Estimates, from a fitted model

# ML-estimated forbidden gap [electron-volts]; ML-estimated bulk modulus [gigapascals]; ML-estimated Young's modulus [GPa]
CsTb0.8As0.2Se4: 1.66 24.0 30.3
Ca0.8Mg0.2Se: 3.75 52 83
W0.94Ta0.06O3: 2.78 94 157
Ba0.75Sr0.25ZnSO: 3.70 68 93
CrAg2SiSe4: 1.16 51 44.6
CsSn0.59Ge0.41Br3: 1.93 16.8 21.1
NaBe2AuO3F2: 2.78 63 92
Cs2SnI5.49Br0.51: 1.24 10.6 13.4
Cs2GaNi3Se6: 0.80 23.2 30.3
Rb2Pt(BrO3)6: 2.73 21.2 32.1
Ni(PO2)2: 3.73 64 85
Ba0.08Sr0.92F2: 10.60 68 85
Rb2Mg3Se4: 3.55 26.5 34.1
BaTe4SiHg (Ama2, No. 40): 1.62 23.5 31.6
LaFe0.2Tl0.8O3 (Pnma, No. 62): 2.08 147 126
Ba3B2.4Ga3.6O11F2: 5.06 99 117
RbGaO2: 4.88 74 85
InP0.82Sb0.18: 0.93 64 77
Dy4SiW4O16: 1.30 169 184
Lu0.9Pr0.1Ag3Te3: 0.58 44.3 40.9
NaLa2(NSe3)3F (P-6m2, No. 187): 1.81 34.8 40.0
Ag2Zn(GeS3)2: 2.50 44.0 53
Ca4SbAsO (I4mm, No. 107): 1.53 56 90
double perovskite Ca2GaNbO6: 3.88 165 214